Machine-learning estimates for materials that may not exist:

When the point defect Mn_Sr in SrZn2As2 (P-3m1) is calculated with ML-r2SCAN+rVV10 with HSE06 band edges (remark: further charges may be stable), the (0/+1) charge transition level above the VBM is 0.01 eV.
When the point defect Cd_S in Cd2OS (I-42d) is calculated with ML-DD-RSH-CAM (remark: further charges may be stable), the (0/+1) charge transition level above the VBM is 1.64 eV.
When the point defect O_As in ZnInAsTe (R3m) is calculated with ML-DFT-HSE06 (remark: further charges may be stable), the (0/+1) charge transition level above the VBM is 0.99 eV.
When the point defect Mg_Na in NaSmS2 (R-3m) is calculated with ML-r2SCAN+rVV10 with HSE06 band edges (remark: further charges may be stable; 4f levels left out), the (0/+1) charge transition level above the VBM is 3.02 eV.